Estimated by a model fitted to DFT

3C-SiC, one Sr atom in place of a host C atom as a nearest neighbour of a vacant Si site by ML-estimated HSE06 → binding energy (positive if they attract) (Sr_C(0) + v_Si(-1) → Sr_C–v_Si(-1)) 5.08 eV
m-HfO2, interstitial manganese beside indium substituting for hafnium by estimated HSE06 (remark: shallow levels aren't counted) → transition level above valence band (+2/+1) 2.24 eV
β-Ga2O3, Si substituting for Ga beside substitutional Sb on the Ga sublattice by ML-predicted HSE06 → binding energy (positive if they attract) (between neutral defects) 0.13 eV
monoclinic ZrO2, Mg_Zr-O_i pair by ML-HSE06 → binding energy (positive if they attract) (Fermi level at the conduction band's bottom) -0.42 eV
Si-I, Cl interstitial beside a Ge_Si substitution by ML-HSE06 (remark: shallow levels aren't counted) → thermodynamic +1/0 level above the valence band 1.07 eV
corundum (Al2O3), Si on Al's site next to Te on O's site by estimated HSE06 → neutral complex dissociation energy 1.04 eV